Compound & Space group & Case & Functional & Remark & Result \\
\hline
CaGaSiN3 & P-1 & - & ML-r2SCAN & - & rigidity modulus 86 GPa \\
Nd2SnSe3S3O21 & No. 15 & - & ML-r2SCAN & - & B_0 40.4 GPa \\
EuHfO3Cl & No. 12 & Eu interstitial migration, ion charge: 3, path: the easiest & ML-r²SCAN on a learned potential's paths & - & migration energy ΔE_m 1.70 eV \\
amorphous SiO2/HfO2 with a dipole layer of Ti oxide & - & - & ML-r2SCAN & a learned potential made the glass; this method failed a lab check; the HfO2 is largely crystalline & threshold-voltage change (ΔV_TH) -0.090 V \\